Under ambient conditions, NaCdF3 has an ML-estimated elastic constant c11 of 110 GPa. Under ambient conditions, Mn0.8Co0.2O has an ML-estimated bulk modulus K of 150 GPa. Under ambient conditions, Cs3Al6BrO10 has an ML-estimated band gap E_g of 5.84 eV. Under ambient conditions, tetragonal Cu3S2 (space group P4/nmm, No. 129) has an ML-estimated formation enthalpy of -0.27 eV/atom. Under ambient conditions, AgPMoO5 has an ML-estimated mean atomic volume of 12.34 Å³ per atom. Under ambient conditions, SbSnSe3 has an ML-estimated thermal conductivity of 0.94 W/mK. Under ambient conditions, Cs3Li2F7 has an ML-estimated mean atomic volume of 20.3 Å³ per atom. Under ambient conditions, GaBi2BrO4 (P4/mmm) has an ML-estimated band gap E_g of 2.19 eV.